Neural-network predictions for materials that may not exist (not calculations).

When Mn5SnO8 (space group I-4m2) is calculated with ML-HSE, the predicted band gap is 0.96 eV.
We ran ML-HSE on TaSbO₅ (space group P2₁/c) and found that its predicted band gap is 4.33 eV.
When B₂AsP (space group Cmmm) is calculated with ML-HSE, the predicted band gap is 1.08 eV.
We ran ML-HSE on CdAlGeAs₃ (space group P222₁) and found that its predicted band gap is 0.99 eV.
When LaSiO3 (space group P-31m) is calculated with ML-HSE06+D3, the predicted band gap is 4.46 eV.
When Rb2Ca3O4 (space group R-3m) is calculated with ML-HSE, the predicted band gap is 4.11 eV.
We ran ML-G0W0 with spin-orbit coupling on HfMo8Si3S24 (space group P1) and found that its predicted band gap is 1.62 eV.
We ran ML-HSE on P₁₃H₉MnCl₃N (space group P1̄) and found that its predicted band gap is 2.93 eV.
We ran ML-DD-r²SCANH with spin-orbit coupling on Cs(H₂SO₃)(HSO₃) (space group P1) and found that its predicted band gap is 9.40 eV.
When Na2Sm10In2Te4S19 (space group Ama2) is calculated with ML-HSE (remark: 4f levels left out), the predicted band gap is 1.55 eV.
We ran ML-HSE on FrTc(O₂)₂NCl (space group P2₁2₁2₁) and found that its predicted band gap is 3.94 eV.
We ran ML-G0W0 with spin-orbit coupling on Al₃Zn₂SiSb₃Te₃ (space group P1) and found that its predicted band gap is 1.94 eV.
We ran ML-HSE on Sc₂Zn₂Al (space group P4/mbm) and found that its predicted band gap is 0.00 eV.
When Bi₂TiF₁₁ (space group Ibam) is calculated with ML-HSE, the predicted band gap is 0.00 eV.
We ran ML-DD-r²SCANH on AgSmS₂ (space group I4₁/amd) (remark: 4f levels left out) and found that its predicted band gap is 2.16 eV.
We ran ML-HSE on LiMg₂Al₂Te₂PO₂ (space group P2₁) and found that its predicted band gap is 3.10 eV.